Values estimated by a neural network for known or invented materials:

With ML-HSE06 on a learned potential's paths, we obtain for Mg vacancy diffusion in MgSiO3 [P212121, orthorhombic] (ion charge: 2, path: the easiest) an E_m of 0.94 eV.